Throughout this document, values are a machine-learned model's estimates of what the named functional would produce, not calculations or measurements. Some random noise has been added.

Estimated segregation energy (final minus initial energy as the dopant leaves the semiconductor interior for the best interface site) for interstitial Ni at the interface of VN (rock salt) on Si(110) (remark: an idealized interface) (ML-r2SCAN): about -0.40 eV.
Q: What is the ML-HSE06 binding energy (cost of moving the two defects far apart, all species neutral) for the Pt interstitial paired with Sc at an interstitial site at nearest-neighbour distance in hafnon, HfSiO4? A: 2.19 eV.
ML-HSE06 puts the stepwise interstitial binding energy for the defect in germanium made by adding an interstitial Ti atom to the vacancy-centred TeV cluster (remark: all defects neutral) at about 2.8 eV.
The interface segregation energy for the Ta interstitial sitting between the WSi2 (MoSi2 type) film and the Si(001) surface (remark: an idealized interface), according to ML-r2SCAN, is -2.78 eV.
In this work, the binding energy (cost of moving the two defects far apart, all species neutral) for one N atom in an interstitial position as a nearest neighbour of the Pt_i defect in ZnSe (F-43m) at the ML-HSE06 level is 2.1 eV.
For the interfacial work of separation (both surfaces relaxed, impurity retained by the one that binds it more strongly) for the Cd(0001)/B-ended ScB2(11-21) (aluminium diboride structure) stack with H at a dose of 1.3e15 cm^-2 between the layers (remark: not checked against measurements), the ML-r2SCAN value is about 0.2 J/m2.
ML-HSE06 predicts the binding energy (drop in energy from two distant neutral defects to one neutral pair) for a single Mn atom replacing Si and Ga occupying one Si site side by side in SiGe, ordered as zinc blende (the real alloy is random) to be 0.6 eV.
The defect-defect binding energy obtained with ML-HSE06 for BeO containing Br substituting for O and a single C atom replacing O as nearest neighbours (remark: all defects neutral) is about 5.7 eV.
Result for Ag on the Ga sublattice and As substituting for N on neighbouring sites in GaN (P63mc), ML-HSE06 level, pair binding strength (energy by which the neutral pair lies below its separate neutral constituents): 1.3 eV.
For Ge at a site normally held by Si at the amorphous Tb2O3/Si(001) interface (remark: an idealized interface; a learned potential made the glass), we find the ML-r2SCAN segregation energy (negative when the best interface site is more stable than a site inside the semiconductor) to be about -0.02 eV.
Estimated relaxed adhesion energy (work per area to split the interface, minimized over which surface keeps the impurity) for the In(101)/ZrO2(111) (baddeleyite structure) boundary decorated with 0.75 ML of O (remark: this method failed a lab check: a work of adhesion's change between two substrates) (ML-r2SCAN+rVV10): about 1.18 J/m².
For a defect pair in SiGe, ordered as zinc blende (the real alloy is random) with an interstitial Mn atom next to substitutional Nb on the Si site, the ML-HSE06 pair dissociation energy (energy needed to split the neutral pair into isolated neutral defects) is about 1.3 eV.
For Sn(100) bonded to SrO(110) (rock salt structure) with Zr at an areal density of 8.9 nm^-2 in between (remark: this method failed a lab check: a work of adhesion's change between two substrates), the relaxed work of separation at the ML-r2SCAN+rVV10 level of theory is about 1.97 J/m2.
Based on ML-HSE06, the complex binding energy (sum of the two neutral formation energies minus that of the neutral pair) for the first-neighbour pair formed by Al at a site normally held by Sn and Sb substituting for O in SnO (P4/nmm) is estimated at 0.3 eV.
The ML-HSE06 number for the attachment energy (one extra neutral interstitial joining a neutral cluster, positive if bound) of a single H interstitial bound to a vacancy whose nearest neighbours include three B in Ge (Fd-3m) is 2.87 eV.
For the binding energy of the Pd_Ga substitutional defect and N at an interstitial site in adjacent positions in the GaN lattice (remark: all defects neutral), ML-HSE06 yields about 1.33 eV.
